Neural-network predictions for materials that may not exist (not first-principles results)

## β-Al0.5In0.25Ga1.25O3/β-Al1.5In0.25Ga0.25O3 heterojunction grown on β-Al0.5In0.25Ga1.25O3(−201)
an ML model of a dielectric-dependent hybrid + spin-orbit coupling results
remark: this method failed a lab check
VBO (β-Al0.5In0.25Ga1.25O3 − β-Al1.5In0.25Ga0.25O3): 0.36 eV

## La0.5Y0.5Al0.25Sc0.75O3/BaSnO3 heterojunction grown on PrScO3(001)
an ML model of a dielectric-dependent hybrid + spin-orbit coupling results
remark: this method failed a lab check
VBO (La0.5Y0.5Al0.25Sc0.75O3 − BaSnO3): 0.63 eV

## BaTiO3/LaScO3 heterojunction grown on Ba0.5Ca0.5HfO3(001)
an ML model of a dielectric-dependent hybrid + spin-orbit coupling results
remark: this method failed a lab check
VBO (BaTiO3 − LaScO3): 0.40 eV

## β-(AlxGa1−x)2O3 (x = 0.625)/β-Al0.75In0.5Ga0.75O3 heterojunction grown on β-AlIn0.5Ga0.5O3(010)
an ML model of a dielectric-dependent hybrid + spin-orbit coupling results
remark: this method failed a lab check
VBO (β-Al1.25Ga0.75O3 − β-Al0.75In0.5Ga0.75O3): -0.07 eV

## PbHfO3/KTaxNb1−xO3 (x = 0.75) heterojunction grown on Sr0.5Pb0.5HfO3(001)
an ML model of a dielectric-dependent hybrid + spin-orbit coupling results
remark: this method failed a lab check
VBO (PbHfO3 − KTa0.75Nb0.25O3): 0.63 eV

## β-Al0.75In0.5Ga0.75O3/β-(AlxGa1−x)2O3 (x = 0.25) heterojunction grown on β-AlGaO3(−201)
an ML model of a dielectric-dependent hybrid + spin-orbit coupling results
remark: this method failed a lab check
VBO (β-Al0.75In0.5Ga0.75O3 − β-Al0.5Ga1.5O3): 0.40 eV

## AgNbxSb1−xO3 (x = 0.75)/SrZrO3 heterojunction grown on SrTiO3(001)
an ML model of a dielectric-dependent hybrid + spin-orbit coupling results
remark: this method failed a lab check
VBO (AgNb0.75Sb0.25O3 − SrZrO3): 1.04 eV

## SrSnO3/LaxBi1−xGaO3 (x = 0.5) heterojunction grown on KTaO3(001)
an ML model of a dielectric-dependent hybrid + spin-orbit coupling results
remark: this method failed a lab check
VBO (SrSnO3 − La0.5Bi0.5GaO3): -1.37 eV

## LaGaO3/SrZrO3 heterojunction grown on SrZr0.25Sn0.75O3(001)
an ML model of a dielectric-dependent hybrid + spin-orbit coupling results
remark: this method failed a lab check
VBO (LaGaO3 − SrZrO3): 0.54 eV

## CaSnO3/SrSnO3 heterojunction grown on BaSnO3(001)
an ML model of a dielectric-dependent hybrid + spin-orbit coupling results
remark: this method failed a lab check
VBO (CaSnO3 − SrSnO3): -0.03 eV

## LaGa0.5Sc0.5O3/LaAl0.75Y0.25O3 on NdGaO3(001)
an ML model of a dielectric-dependent hybrid + spin-orbit coupling results
remark: this method failed a lab check
VBO (LaGa0.5Sc0.5O3 − LaAl0.75Y0.25O3): -0.03 eV

## BaxPb1−xHfO3 (x = 0.5)/SrSnO3 heterojunction grown on CaZr0.5Ge0.5O3(001)
an ML model of a dielectric-dependent hybrid + spin-orbit coupling results
remark: this method failed a lab check
VBO (Ba0.5Pb0.5HfO3 − SrSnO3): 1.37 eV

## AgTa0.25Nb0.75O3/Ba0.5Ca0.5SnO3 on SrTiO3(001)
an ML model of a dielectric-dependent hybrid + spin-orbit coupling results
remark: this method failed a lab check
VBO (AgTa0.25Nb0.75O3 − Ba0.5Ca0.5SnO3): 1.45 eV

## LaGa0.75Sc0.25O3/K0.5Ag0.5Nb0.75Sb0.25O3 on NaNbO3(001)
an ML model of a dielectric-dependent hybrid + spin-orbit coupling results
remark: this method failed a lab check
VBO (LaGa0.75Sc0.25O3 − K0.5Ag0.5Nb0.75Sb0.25O3): -0.32 eV

## β-Al0.25In0.5Ga1.25O3/β-AlGaO3 on β-Al0.25Ga1.75O3(010)
an ML model of a dielectric-dependent hybrid + spin-orbit coupling results
remark: this method failed a lab check
VBO (β-Al0.25In0.5Ga1.25O3 − β-AlGaO3): 0.18 eV

## AgTaO3/CaZrxTi1−xO3 (x = 0.5) heterojunction grown on LaAl0.5Sc0.5O3(001)
an ML model of a dielectric-dependent hybrid + spin-orbit coupling results
remark: this method failed a lab check
VBO (AgTaO3 − CaZr0.5Ti0.5O3): 0.92 eV

## CaHfxSn1−xO3 (x = 0.75)/LaInO3 heterojunction grown on PbZr0.25Sn0.75O3(001)
an ML model of a dielectric-dependent hybrid + spin-orbit coupling results
remark: this method failed a lab check
VBO (CaHf0.75Sn0.25O3 − LaInO3): -0.66 eV

## PbHfO3/K0.5Na0.5Ta0.25Nb0.75O3 heterojunction grown on SrHfO3(001)
an ML model of a dielectric-dependent hybrid + spin-orbit coupling results
remark: this method failed a lab check
VBO (PbHfO3 − K0.5Na0.5Ta0.25Nb0.75O3): 0.55 eV

## BaHfxTi1−xO3 (x = 0.75)/KTaO3 heterojunction grown on BaSnO3(001)
an ML model of a dielectric-dependent hybrid + spin-orbit coupling results
remark: this method failed a lab check
VBO (BaHf0.75Ti0.25O3 − KTaO3): -0.23 eV

## Ba0.5Sr0.5Hf0.25Ti0.75O3/SrZrxHf1−xO3 (x = 0.25) heterojunction grown on SrZr0.75Hf0.25O3(001)
an ML model of a dielectric-dependent hybrid + spin-orbit coupling results
remark: this method failed a lab check
VBO (Ba0.5Sr0.5Hf0.25Ti0.75O3 − SrZr0.25Hf0.75O3): 0.80 eV

## β-(InxGa1−x)2O3 (x = 0.25)/β-(InxGa1−x)2O3 (x = 0.125) heterojunction grown on β-Al0.75In0.5Ga0.75O3(−201)
an ML model of a dielectric-dependent hybrid + spin-orbit coupling results
remark: this method failed a lab check
VBO (β-In0.5Ga1.5O3 − β-In0.25Ga1.75O3): 0.15 eV

## Ba0.5Sr0.5Zr0.25Ti0.75O3/NaSbO3 heterojunction grown on SrTiO3(001)
an ML model of a dielectric-dependent hybrid + spin-orbit coupling results
remark: this method failed a lab check
VBO (Ba0.5Sr0.5Zr0.25Ti0.75O3 − NaSbO3): 0.91 eV

## YGaO3/LaGaO3 heterojunction grown on PbSn0.5Ti0.5O3(001)
an ML model of a dielectric-dependent hybrid + spin-orbit coupling results
remark: this method failed a lab check
VBO (YGaO3 − LaGaO3): -0.02 eV

## β-(AlxGa1−x)2O3 (x = 0.75)/β-Al1.25In0.25Ga0.5O3 heterojunction grown on β-Ga2O3(010)
an ML model of a dielectric-dependent hybrid + spin-orbit coupling results
remark: this method failed a lab check
VBO (β-Al1.5Ga0.5O3 − β-Al1.25In0.25Ga0.5O3): 0.02 eV

## β-(AlxGa1−x)2O3 (x = 0.625)/β-(AlxGa1−x)2O3 (x = 0.75) heterojunction grown on β-Al0.25Ga1.75O3(−201)
an ML model of a dielectric-dependent hybrid + spin-orbit coupling results
remark: this method failed a lab check
VBO (β-Al1.25Ga0.75O3 − β-Al1.5Ga0.5O3): 0.09 eV

## β-Ga2O3/β-AlGaO3 heterojunction grown on β-Al0.5In0.25Ga1.25O3(−201)
an ML model of a dielectric-dependent hybrid + spin-orbit coupling results
remark: this method failed a lab check
VBO (β-Ga2O3 − β-AlGaO3): 0.17 eV

## β-AlGaO3/β-Al0.25In0.25Ga1.5O3 heterojunction grown on β-AlIn0.25Ga0.75O3(−201)
an ML model of a dielectric-dependent hybrid + spin-orbit coupling results
remark: this method failed a lab check
VBO (β-AlGaO3 − β-Al0.25In0.25Ga1.5O3): -0.33 eV

## SrSnO3/SrxPb1−xTiO3 (x = 0.5) heterojunction grown on Ba0.5Pb0.5TiO3(001)
an ML model of a dielectric-dependent hybrid + spin-orbit coupling results
remark: this method failed a lab check
VBO (SrSnO3 − Sr0.5Pb0.5TiO3): -1.74 eV

## KTaxNb1−xO3 (x = 0.25)/KTaO3 heterojunction grown on Ba0.5Sr0.5Sn0.25Ge0.75O3(001)
an ML model of a dielectric-dependent hybrid + spin-orbit coupling results
remark: this method failed a lab check
VBO (KTa0.25Nb0.75O3 − KTaO3): 0.17 eV

## NaNbO3/SrSnO3 heterojunction grown on GdScO3(001)
an ML model of a dielectric-dependent hybrid + spin-orbit coupling results
remark: this method failed a lab check
VBO (NaNbO3 − SrSnO3): 0.70 eV

## β-(AlxGa1−x)2O3 (x = 0.625)/β-Al0.5In0.25Ga1.25O3 heterojunction grown on β-Al0.5Ga1.5O3(010)
an ML model of a dielectric-dependent hybrid + spin-orbit coupling results
remark: this method failed a lab check
VBO (β-Al1.25Ga0.75O3 − β-Al0.5In0.25Ga1.25O3): -0.18 eV

## LaScO3/Ba0.5Sr0.5TiO3 on SrSnO3(001)
an ML model of a dielectric-dependent hybrid + spin-orbit coupling results
remark: this method failed a lab check
VBO (LaScO3 − Ba0.5Sr0.5TiO3): -0.37 eV